Rough figures, taken from calculations and perturbed at random.

Using approximate hybrid DFT (HSE06), we find that the (+1/0) defect level below the bottom of the conduction band for the (Zr_Si + V_Si) complex in alpha-quartz SiO₂ (P3₂21) (remark: a lower state of Zr_Si–v_Si(+1) may be missing; Zr_Si–v_Si can rearrange into a lower defect) is about 6.96 eV.
Result for a Sb(0001)/SnO₂(110) (rutile structure) stack (remark: this method failed a lab check: a work of adhesion's change between two substrates), approximate r2SCAN+rVV10 level, W_sep: 1.0 J/m2.
Approximate HSE06 with spin–orbit coupling puts the valence band discontinuity ΔEv (positive if higher in AlP) for AlP/GaP on Al0.25Ga0.75P(001) at about -0.61 eV.
We report the approximate hybrid DFT (HSE06) binding energy Eb for EF = Ev + Eg/2 (positive means attraction) for the (V_Mo + V_S) complex in molybdenite (MoS₂) (P6₃/mmc) (remark: a lower state of v_Mo–v_S(-1) may be missing) as 2.27 eV.
For the ΔEm for migration in the (0 0 1) plane of La migration by the vacancy mechanism in GaN (P63mc, wurtzite, on Ga's site, paired with a vacancy of Ga, charge -3), approximate DFT (r2SCAN) yields about 2.3 eV.
Method: approximate hybrid DFT (HSE06); property: site energy when replacing phosphorus in the second atomic layer of InP, with the main interface site taken as zero; structure: substitutional S on the As or P site at the In₀.₅Al₀.₅As/InP(001) heterointerface (sheet concentration of 1.43×10¹⁴ atoms/cm²); value: about -0.05 eV.
